According to ML-r2SCAN+rVV10 with HSE06 band edges, 1L PtSe2 in contact with Zn (0001) (remark: this method failed a lab check) has an electron barrier of 0.6 eV.